{"formula": "Li3O(OH)", "sg": "Pnma", "xc": "ML-r2SCAN meta-GGA", "incompressibility [GPa]": 56}